Estimates from a network trained on simulations (not first-principles results).

Task: estimate the ML-r²SCAN+rVV10 result for cubic GaN(100) deposited on orthorhombic InS(101) (remark: this method failed a lab check).
Answer: work of separation 2.63 J/m²

Task: estimate the ML-r²SCAN+rVV10 result for tetragonal TiAlN2(001) [rock salt (100)] deposited on InSe(0001) (P63/mmc) (remark: this method failed a lab check).
Answer: work of separation 0.91 J/m²

Q: What does ML-r²SCAN+rVV10 give for Cmcm SrSn(010) on Cmc21 SrBi2Ta2O9(100) (remark: this method failed a lab check)?
A: The work of separation is 1.54 J/m².

Task: estimate the ML-r²SCAN+rVV10 result for cubic AlAs(100) deposited on monoclinic BiVO4(010) (remark: this method failed a lab check).
Answer: work of separation 1.60 J/m²

Task: estimate the ML-r²SCAN+rVV10 result for R-3m GeSb2Te4(0001) on C2/m Ga2O3(100) (remark: this method failed a lab check).
Answer: work of separation 0.33 J/m²

Q: What does ML-r²SCAN+rVV10 give for cubic ZnSe(110) deposited on tetragonal PtS(100) (remark: this method failed a lab check)?
A: The work of separation is 0.94 J/m².

Task: estimate the ML-r²SCAN+rVV10 result for cubic HoN(100) deposited on trigonal MgI2(0001) (remark: this method failed a lab check).
Answer: work of separation 0.34 J/m²

Task: estimate the ML-r²SCAN+rVV10 result for Fm-3m Pd(100) on P21 Te2O5(001) (remark: this method failed a lab check).
Answer: work of separation 1.17 J/m²

Q: What does ML-r²SCAN+rVV10 give for F-43m CdSe(100) on P-4m2 AlGaAs2(100) [zincblende (110)] (remark: this method failed a lab check)?
A: The work of separation is 0.77 J/m².

Q: What does ML-r²SCAN+rVV10 give for Pnma Ru2Si(001) on Pm-3m BaSnO3(110) (remark: this method failed a lab check)?
A: The work of separation is 2.14 J/m².

Task: estimate the ML-r²SCAN+rVV10 result for P4/nmm ZrSiSe(001) on R-3c Al2O3(01-12) (remark: this method failed a lab check).
Answer: work of separation 0.44 J/m²

Task: estimate the ML-r²SCAN+rVV10 result for orthorhombic Y3Ge5(001) deposited on cubic InP(110) (remark: this method failed a lab check).
Answer: work of separation 1.13 J/m²

Q: What does ML-r²SCAN+rVV10 give for orthorhombic CrB(111) deposited on tetragonal Ba2SnO4(001) (remark: this method failed a lab check)?
A: The work of separation is 0.94 J/m².

Task: estimate the ML-r²SCAN+rVV10 result for cubic LaMg2(110) deposited on hexagonal YSF(0001) (remark: this method failed a lab check).
Answer: work of separation 1.22 J/m²

Task: estimate the ML-r²SCAN+rVV10 result for orthorhombic Pb2OClF(001) deposited on cubic BaZrO3(110) (remark: this method failed a lab check).
Answer: work of separation 1.14 J/m²

Task: estimate the ML-r²SCAN+rVV10 result for monoclinic Y2SiO5(10-1) deposited on tetragonal V5Si3(100) (remark: this method failed a lab check).
Answer: work of separation 2.04 J/m²